Machine-learning estimates for known or invented materials (not simulated directly)

Compound, Symmetry, Functional, Remark, Result
hexagonal V2AlN, P63/mmc, ML-GGA-PBEsol, -, electron-phonon resistivity at 300 K 27.7 μΩ cm
AlAs1−xSbx (x = 0.5)/AlAs1−xPx (x = 0.4375) heterostructure on a (001) GaAs substrate, -, ML-HSE06 + spin-orbit coupling, this method failed a lab check, conduction band discontinuity ΔE_c (positive if higher in AlAs0.5625P0.4375) -0.15 eV